ML-r2SCAN shifted to the HSE06 gap gives Cu2ScAlS4 (space group P-1) a refractive index at 589 nm (along c) of 2.88.
ML-r2SCAN shifted to the HSE06 gap predicts that the strontium gadolinium oxide SrGd2O4 (space group Pnma) has a refractive index at 589 nm (along c) of 1.99.
ML-r2SCAN+rVV10 shifted to the HSE06 gap gives the lanthanum indium sulfide LaInS2 (space group R3m) a refractive index at 589 nm (along c) of 3.10.
ML-r2SCAN shifted to the HSE06 gap gives the cesium zinc fluoride Cs2ZnF4 (space group Cmce) a refractive index at 589 nm (along c) of 1.54.